Task: estimate the ML-r2SCAN result for Ag3TaSe4 (P-43m).
Answer: r2SCAN-calculated ε<sub>inf</sub> 5.03

Q: What does ML-r2SCAN+rVV10 with HSE06 band edges give for P63mc MoN(10-10) on P63mc ZnO(10-10) (remark: this method failed a lab check)?
A: The E<sub>c</sub> − E<sub>F</sub> at the interface is -0.11 eV.

Q: What does ML-r2SCAN+rVV10 with HSE06 band edges give for V<sub>Cl</sub> in KCdCl<sub>3</sub> (Pnma) (optimal growth conditions for forming the defect) (remark: further charges may be stable)?
A: The defect formation energy with E<sub>F</sub> halfway between the VBM and CBM is 0.25 eV.

Task: estimate the ML-PBEsol + spin-orbit coupling result for AgZnGa (I4mm).
Answer: electron-phonon resistivity at 300 K 8.5 μΩ-cm